Estimates for ideal, clean interfaces

When the ScGe(001)/Cu₂HgGeS₄(001) interface is calculated with ML-predicted r²SCAN+rVV10 (remark: this method failed a lab check: work of separation), the interface separation energy is 1.4 J/m². When Pb(111) deposited on VN(001) is calculated with ML-predicted r²SCAN+rVV10 (remark: this method has passed no lab check, and failed one on pairs that react), the work of interfacial separation per unit area is 0.9 J/m². When the ZnSnSb₂(110)/TiS₂(0001) interface is calculated with ML-predicted r²SCAN+rVV10, the interface separation energy is 0.4 J/m². We ran ML-predicted r²SCAN+rVV10 on Cmc21 Zn2PN3(100) on Pnma Sr2Sn(100) and found that its interface separation energy is 1.4 J/m².